| compound | symmetry | case | functional | remark | result |
|---|---|---|---|---|---|
| (Y2O3)0.58(Nb2O5)0.42 glass | - | - | ML-r2SCAN with HSE06's shift | a learned potential made the glass; this method failed a lab check | predicted Tauc optical gap 4.53 eV |
| KPd2O2N | R-3m | (0001) surface | ML-DFT (r2SCAN) | - | surface formation energy 0.36 J/m^2 |